Lu2GeO5 [C2/c] by ML-r2SCAN meta-GGA (remark: without LO-TO splitting) => highest phonon wavenumber at q = 0 (without LO–TO splitting) 848 cm^-1
tetragonal Ce5Si4(100) surface [P41212] by ML-r2SCAN meta-GGA => workfunction 3.01 eV
NaPSnCl6 [P312] by ML-r2SCAN+rVV10 => CBM effective mass 1.19 m_e
amorphous HfO2 with a Sr3Nb overlayer, with 4.5 interfacial O atoms per nm² by ML-r2SCAN meta-GGA (remark: a learned potential made the glass; this method failed a lab check) => effective work function (EWF) 3.26 eV
YTe2S homobilayer by ML-r2SCAN+rVV10 (remark: this method failed a lab check) => W_sep 0.390 J m-2
scandium silicon aluminum oxynitride glass (Si/(Sc+Si+Al) = 0.37, Al/(Sc+Si+Al) = 0.2, N/(N+O) = 0.37) by an ML model of a learned potential => mass per unit volume 3.28 g/cm^3
MgIn4S7 [C2] by ML-HSEsol => ε(0) 8.7
La2MgRh4Si3 [P-4m2] by ML-r2SCAN meta-GGA => modulus of rigidity (G) 40.0 GPa